Surrogate-model predictions

ML-predicted HSE06 gives the Cl_O-Na_Zr complex in monoclinic ZrO2 a neutral complex dissociation energy of 6.13 eV.
estimated HSE06 gives Br occupying one As site next to one Mg atom in place of a host Ga atom in zinc-blende GaAs (remark: shallow levels aren't counted) a transition level above valence band (+1/-1) of 1.28 eV.
surrogate HSE06 predicts that interstitial Au atoms in charge state +3 in HfSiO4 (space group I41/amd) (zircon-type) has a hopping barrier for long-range diffusion of 0.98 eV.
ML-estimated HSE06 predicts that Ga atom at an interstitial site in charge state +1 in zinc-blende ZnSe has a migration barrier of 0.89 eV.
ML-estimated HSE06 predicts that substitutional gallium on the indium sublattice beside a B_In substitution in ZB InP has a binding energy (positive if they attract) (between neutral defects) of -0.08 eV.
surrogate HSE06 predicts that Mg on the Al site beside a Li_Al substitution in α-Al2O3 has a binding energy of the -2 complex of -0.13 eV.
ML-HSE06 predicts that the nearest-neighbour pair of Re occupying one Hf site and the As_O substitutional defect in monoclinic HfO2 (space group P21/c) has an equilibrium binding energy at the host's own trapped hole's level of -3.84 eV.
ML-estimated HSE06 predicts that the nearest-neighbour pair of Re at a site normally held by Hf and substitutional In on the Zr site in Hf0.5Zr0.5O2 in hafnia's polar orthorhombic form, with Hf and Zr in alternate (001) planes has an equilibrium binding energy at the conduction band's bottom of -0.41 eV.
ML-HSE06 predicts that Ge at a site normally held by La next to one Li atom in an interstitial position in hexagonal La2O3 (space group P-3m1) (remark: shallow levels aren't counted) has a 0/-2 charge-state transition energy above the VBM of 4.24 eV.
estimated HSE06 gives the first-neighbour pair formed by S substituting for O and Mn on the Ga sublattice in β-Ga2O3 (remark: shallow levels aren't counted) a CBM-referenced depth of ε(0/-1) of 1.32 eV.
estimated HSE06 gives Mo at a Ga site next to a Li interstitial in wurtzite GaN a binding energy (positive if they attract) (between neutral defects) of 0.41 eV.
ML-estimated HSE06 predicts that a nearest-neighbor pair of Ge substituting for Si and Ba in place of one Si atom in α-quartz SiO2 (space group P3221) has a binding energy (positive if they attract) (Ba_Si(-1) + Ge_Si(0) → Ba_Si–Ge_Si(-1)) of 0.29 eV.
estimated r2SCAN gives Be_Ni–V_Ni pair in orthorhombic NiSi a diffusion barrier of 2.21 eV.
estimated HSE06 predicts that the Ag_C-S_C pair in diamond has a binding energy (positive if they attract) (Ag_C(-1) + S_C(+1) → Ag_C–S_C(0)) of 5.05 eV.
ML-predicted HSE06 predicts that Al on Mo's site next to interstitial Li in molybdenite (MoS2) (space group P63/mmc) has a complex binding energy for total charge -2 of 1.42 eV.
surrogate HSE06 predicts that Zn substituting for Ge and one Si atom in place of a host Ge atom on neighbouring sites in germanium has a binding energy (Fermi level at the valence band's top) of -0.05 eV.